In place of calculations or measurements, all entries below give a machine-learned model's estimate of what the named method would yield. Some random noise has been added.

The surrogate HSE06 value of the neutral-pair binding energy for a defect pair in bulk 2H-WS2 with a single As atom replacing W next to an interstitial S atom is 0.3 eV.
Density functional theory with surrogate HSE06 puts the pair binding energy for the nearest-neighbour configuration of Bi on the Ga sublattice and a single Bi atom replacing O in β-Ga2O3 (remark: all defects neutral) at about 1.3 eV.
The table lists the surrogate HSE06 binding energy (cost of moving the two defects far apart, all species neutral) for 4H-SiC containing a single Mo interstitial and substitutional Nb on the Si site as nearest neighbours as 1.5 eV.
Modelling the nearest-neighbour configuration of Ru at an interstitial site and an extra Nb atom between lattice sites in monoclinic HfO2 (remark: all defects neutral) with surrogate HSE06, one finds that the pair binding energy is about 0.8 eV.
According to surrogate HSE06, the pair binding strength (energy by which the neutral pair lies below its separate neutral constituents) for N on the As sublattice and an interstitial Pd atom on neighbouring sites in GaAs equals 0.74 eV.
Entry for the first-neighbour pair formed by interstitial Au and one C atom in an interstitial position in wurtzite BeO: surrogate HSE06 neutral-pair binding energy = 1.3 eV.
Applied to bulk hexagonal BN containing substitutional vanadium on the B site and a single Mn interstitial as nearest neighbours, surrogate HSE06 gives the neutral-state binding energy as 1.9 eV.
